Machine-learning estimates, not calculations

| compound | theory | remark | work of separation [J/m²] |
|---|---|---|---|
| YGe (010) on Mg4Nb2O9 (0001) | ML-estimated r2SCAN+rVV10 | this method failed a lab check: work of separation | 1.28 |
| Sr (001)/ilmenite-structured MgTiO3 (10−14) interface | ML-estimated r2SCAN+rVV10 | this method failed a lab check: a work of adhesion's change between two substrates | 0.99 |